Neural-network predictions for materials that may not exist (not simulated directly)

We ran ML-r²SCAN on the (011) surface of Ba2MgWO6 (Pc) (from the bulk band edges) and found that its ionization energy is 4.5 eV.